Provenance: each value below was estimated by a machine-learned model emulating the named method, and none was calculated or measured. Some random noise has been added.

The ML-estimated r2SCAN+rVV10 result for the work of separation after relaxation of the Pb(001)/TaSi$_{2}$(11$\bar{2}$1) junction incorporating 8.7e14 fluorine atoms per square centimetre (remark: this method has passed no lab check, and failed one on pairs that react) is 0.63 J/m^2.
In ML-estimated r²SCAN, the relaxed work of adhesion associated with the Pt(001)/Y$_{2}$Si$_{2}$O$_{7}$(110) interface with an amount of carbon equivalent to 0.60 ML (remark: not checked against measurements) is 0.5 J/m^2.
For a system consisting of W(110) on Ta-terminated tungsten carbide-structured TaN(0001) with hydrogen at a coverage of 0.79 ML trapped beneath the film (remark: this method has passed no lab check, and failed one on pairs that react), the ML-estimated r2SCAN+rVV10 work of separation is 4.0 J/m^2.
The ML-estimated r2SCAN+rVV10 data give the relaxed separation energy per unit area for Pd(001) in contact with RuO$_{2}$(110) across an interface containing a sheet density of 7.1e14 hydrogen atoms per cm² (remark: this method has passed no lab check, and failed one on pairs that react) as 1.6 J/m^2.
ML-estimated r2SCAN+rVV10 predicts the film-substrate work of separation (including relaxation, with the impurity remaining on the surface where it is more stable) for Re(0001) on MgWO$_{4}$($\bar{1}$11) with 4.5e14 sulfur atoms per square centimetre between them (remark: this method failed a lab check: a work of adhesion's change between two substrates) to be about 0.5 J/m^2.
The short answer is that the ML-estimated r²SCAN relaxed adhesion energy (work per area to split the interface, minimized over which surface keeps the impurity) for an overlayer of Na(110) on LaAlO$_{3}$(10$\bar{1}$0) with fluorine at 0.36 monolayer coverage at the buried interface (remark: not checked against measurements) is 1.1 J/m^2.
Note on Sn(100)/HfGeO$_{4}$(001) with fluorine at a dose of 2.1e14 cm^-2 between film and substrate (remark: not checked against measurements): work of separation with ML-estimated r²SCAN is 0.5 J/m^2.
ML-estimated r²SCAN | the interface between Ir(111) and Al-terminated Ti$_{3}$AlC$_{2}$(0001) containing a sheet density of 1.1e15 boron atoms per cm² (remark: not checked against measurements) | relaxed separation work | about 2.9 J/m^2
Next is ZrO2-terminated BaZrO$_{3}$(001) coated with TiAl(101), with aluminum at 4.5 atoms per nm² at the boundary (remark: this method failed a lab check: a work of adhesion's change between two substrates), where ML-estimated r2SCAN+rVV10 puts the impurity-modified work of separation at 1.4 J/m^2.
For reference, the ML-estimated r²SCAN relaxed work of adhesion for NiAl(110)/LiAlO$_{2}$(100) with fluorine at a dose of 1.0e15 cm^-2 between film and substrate (remark: not checked against measurements) is 0.49 J/m^2.
The short answer is that the ML-estimated r²SCAN relaxed adhesion energy (work per area to split the interface, minimized over which surface keeps the impurity) for a layer of Mo(110) on a substrate of β-gallia-structured Ga$_{2}$O$_{3}$(100) with 2.8 chlorine atoms per square nanometre sandwiched between them (remark: not checked against measurements) is 0.1 J/m^2.
For the Cr(110)/CaF$_{2}$(111) junction incorporating sulfur at an areal density of 6.9 nm^-2 (remark: not checked against measurements), ML-estimated r²SCAN gives the work of separation (relaxed, with the impurity staying on whichever surface gives the lower energy) as about 0.06 J/m^2.
The ML-estimated r2SCAN+rVV10 result for the work of separation after relaxation of a film of NiAl(110) on TiC(110) with oxygen at 3.8 atoms per nm² at the interface (remark: this method has passed no lab check, and failed one on pairs that react) is 3.5 J/m^2.
ML-estimated r²SCAN | an overlayer of CuAu(101) on WO$_{3}$(001) with a sheet density of 1.3e15 carbon atoms per cm² at the buried interface (remark: not checked against measurements) | relaxed separation energy per unit area | about 0.3 J/m^2
Within ML-estimated r2SCAN+rVV10, the separation energy per unit area (after relaxation, impurity kept on the side that minimizes the energy) for Os(0001) bonded to ZrO2-terminated BaZrO$_{3}$(001) with oxygen at an areal density of 12.3 nm^-2 in between (remark: this method failed a lab check: a work of adhesion's change between two substrates) comes to 0.5 J/m^2.
For the interface between Cu(111) and MoSi-terminated Mo$_{3}$Si(001) containing 1.4e15 nitrogen atoms per square centimetre (remark: not checked against measurements), the ML-estimated r²SCAN separation energy per unit area (after relaxation, impurity kept on the side that minimizes the energy) is about 1.7 J/m^2.
